Machine-learning estimates for known or invented materials (not calculations).

SbS2 (C2/m), at 300 K | ML-r2SCAN+rVV10 | lattice thermal conductivity κ_pure of isotopically pure material: 1.68 W m⁻¹ K⁻¹
Ga1 K2 Na1 P2 (Ibam) | ML-r2SCAN | lattice contribution to the thermal conductivity at 300 K (directional average, single isotope per element, r2SCAN + BTE): 2.37 W m⁻¹ K⁻¹
Ca1 F6 Zr1 (R-3), temp. 300 K | ML-r2SCAN | lattice thermal conductivity κ_pure of isotopically pure material: 1.28 W m⁻¹ K⁻¹
K4Rb4Ta6O19 (C2/c), at 300 K | ML-r2SCAN | lattice thermal conductivity κ_pure of isotopically pure material: 0.79 W m⁻¹ K⁻¹